Learned estimates of DFT results for materials that may not exist (not calculations).

the potassium titanium uranium sulfide K2TiUS6 (P-1) was studied in ML-r2SCAN+rVV10, where its effective mass of holes equals 1.24 m_e.